According to ML-r²SCAN+rVV10 with HSE06 band edges, the tetragonal GeO2(101)/SrO(100) heterojunction has a band offset VBM(GeO2) − VBM(SrO) of -2.3 eV.
At the ML-r2SCAN meta-GGA level, the crystalline TaMoN2/amorphous ZrO2 interface (remark: a learned potential made the glass) shows a work of separation W_sep without relaxation of 2.4 J m-2.
According to ML-r²SCAN+rVV10, V2AlC(0001) on top of MgTe2(110) (remark: this method failed a lab check) has an interfacial work of separation of 2.8 J m-2.
At the ML-r²SCAN+rVV10 level, Bi(01-15) on top of ZnAl2Se4(100) (remark: this method failed a lab check) shows an interfacial work of separation of 0.2 J m-2.